Ru3Si on amorphous HfO2 / ML-r2SCAN (remark: a learned potential made the glass; this method failed a lab check) / effective gate work function φ$_{m}$,eff 4.34 eV
a-ZrO$_{2}$ with a FeIr overlayer / ML-r2SCAN (remark: a learned potential made the glass; this method failed a lab check) / effective gate work function φ$_{m}$,eff 4.61 eV
crystalline AlSc on amorphous Al2O3 / ML-r2SCAN (remark: a learned potential made the glass; this method failed a lab check) / effective gate work function φ$_{m}$,eff 3.46 eV
a-HfSiO$_{4}$ with a MoTa overlayer / ML-r2SCAN (remark: a learned potential made the glass; this method failed a lab check) / effective gate work function φ$_{m}$,eff 4.14 eV
AuCr on amorphous HfSiO4 / ML-r2SCAN (remark: a learned potential made the glass; this method failed a lab check) / effective gate work function φ$_{m}$,eff 4.55 eV
a-ZrO$_{2}$ with a Pb$_{3}$Ta overlayer / ML-r2SCAN (remark: a learned potential made the glass; this method failed a lab check) / effective gate work function φ$_{m}$,eff 4.16 eV
Au3Mo on amorphous Al2O3 / ML-r2SCAN (remark: a learned potential made the glass; this method failed a lab check) / effective gate work function φ$_{m}$,eff 4.75 eV
crystalline Ti3HfN4 on amorphous HfO2 / ML-r2SCAN (remark: a learned potential made the glass; this method failed a lab check) / effective gate work function φ$_{m}$,eff 3.61 eV
a-Al$_{2}$O$_{3}$ with a Zr$_{3}$Al overlayer, interfacial oxygen 4.5 nm⁻² / ML-r2SCAN (remark: a learned potential made the glass; this method failed a lab check) / effective gate work function φ$_{m}$,eff 3.69 eV
a-HfO$_{2}$ with an IrNb overlayer, interfacial oxygen 2 nm⁻² / ML-r2SCAN (remark: a learned potential made the glass; this method failed a lab check) / effective gate work function φ$_{m}$,eff 4.22 eV
a-ZrO$_{2}$ with a Sc$_{3}$Os overlayer, interfacial oxygen 7 nm⁻² / ML-r2SCAN (remark: a learned potential made the glass; this method failed a lab check) / effective gate work function φ$_{m}$,eff 3.50 eV
a-SiO$_{2}$ with a Co$_{3}$Ni overlayer / ML-r2SCAN (remark: a learned potential made the glass; this method failed a lab check) / effective gate work function φ$_{m}$,eff 4.25 eV
a-HfSiO$_{4}$ with a ZrSb overlayer / ML-r2SCAN (remark: a learned potential made the glass; this method failed a lab check) / effective gate work function φ$_{m}$,eff 4.18 eV
a-SiO$_{2}$ with a CrTl overlayer / ML-r2SCAN (remark: a learned potential made the glass; this method failed a lab check) / effective gate work function φ$_{m}$,eff 3.88 eV
a-ZrO$_{2}$ with a NbSi overlayer / ML-r2SCAN (remark: a learned potential made the glass; this method failed a lab check) / effective gate work function φ$_{m}$,eff 4.03 eV
a-HfSiO$_{4}$ with a crystalline W$_{3}$AlN$_{4}$ overlayer / ML-r2SCAN (remark: a learned potential made the glass; this method failed a lab check) / effective gate work function φ$_{m}$,eff 4.50 eV